Properties predicted by machine learning for known or invented materials (not simulated directly).

At the ML-r2SCAN+rVV10 level, Rb₂NaI₃ [Immm] shows a predicted energy band gap of 4.25 eV.
At the ML-r2SCAN+rVV10 level, Pd₅CTe₁₂ [C2/m] shows a predicted energy band gap of 0.00 eV.
At the ML-DFT (r2SCAN) level, Mg₃Si₂Ge₃O₁₁ [R3] shows a predicted energy band gap of 4.05 eV.
According to ML-DFT (r2SCAN), La₂Zn₃ [Cmcm] has a predicted energy band gap of 0.00 eV.
At the ML-DFT (r2SCAN) level, NaGaSiO4 [P2] shows a predicted energy band gap of 4.61 eV.
According to ML-DFT (r2SCAN), Ce₂PdGa₁₂ [P4/nbm] has a predicted energy band gap of 0.00 eV.
According to ML-r2SCAN+rVV10, InGa4FeF18 [P2/c] has a predicted energy band gap of 2.78 eV.
At the ML-r2SCAN+rVV10 level, Na₆GaGe₂ [R-3m] shows a predicted energy band gap of 0.00 eV.
At the ML-DFT (r2SCAN) level, Zr₁₆CuSi₃₁ [C2] shows a predicted energy band gap of 0.00 eV.
According to ML-r2SCANh, BaRaTa₂O₇ [C2/c] has a predicted energy band gap of 4.16 eV.
At the ML-r2SCAN+rVV10 level, barium monoaluminate [Pnma] shows a predicted energy band gap of 3.91 eV.
According to ML-DFT (r2SCAN), InSi₄AsO₉ [F-43m] has a predicted energy band gap of 3.51 eV.